compound	functional	remark	Schottky barrier Φn [eV]
Ag3Sn/diamond(001)	ML-r2SCAN with HSE06 band edges	this method failed a lab check	4.40